ML-HSE06 with spin–orbit coupling gives GaAs0.5Sb0.5/In0.375Ga0.625As on AlAs0.1875P0.8125(001) (remark: this method failed a lab check) a band offset CBM(second layer) − CBM(first layer) of -0.34 eV. ML-HSE06 with spin–orbit coupling predicts that an In0.1875Al0.0625Ga0.75As/Ga0.5In0.5P heterostructure, coherently strained to (001)-oriented GaAs (remark: this method failed a lab check) has a band offset CBM(second layer) − CBM(first layer) of 0.30 eV. ML-HSE06 with spin–orbit coupling gives an Al0.6875Ga0.3125As0.5P0.5/AlP heterostructure, coherently strained to (110)-oriented GaAs (remark: this method failed a lab check) a band offset CBM(second layer) − CBM(first layer) of -0.32 eV. ML-HSE06 with spin–orbit coupling predicts that a Ga0.5In0.5As/In0.5Ga0.5As0.875P0.125 heterostructure, coherently strained to (001)-oriented In0.25Ga0.75As (remark: this method failed a lab check) has a band offset CBM(second layer) − CBM(first layer) of 0.06 eV. ML-HSE06 with spin–orbit coupling gives a Ga0.3125In0.6875As/Ga0.0625In0.9375As heterostructure, coherently strained to (001)-oriented In0.9375Ga0.0625P (remark: this method failed a lab check) a band offset CBM(second layer) − CBM(first layer) of -0.07 eV. ML-HSE06 with spin–orbit coupling gives In0.1875Ga0.8125As0.25P0.5625Sb0.1875/InP on In0.65Ga0.35As(001) (remark: this method failed a lab check) a band offset CBM(second layer) − CBM(first layer) of -0.09 eV. ML-HSE06 with spin–orbit coupling gives a Mg0.25Zn0.75S/GaAs heterostructure, coherently strained to (001)-oriented GaAs (remark: this method failed a lab check) a band offset CBM(second layer) − CBM(first layer) of -0.22 eV. ML-HSE06 with spin–orbit coupling predicts that an In0.375Ga0.625As0.875Sb0.125/Al0.6875Ga0.3125As0.3125Sb0.6875 heterostructure, coherently strained to (001)-oriented InP (remark: this method failed a lab check) has a band offset CBM(second layer) − CBM(first layer) of 0.94 eV.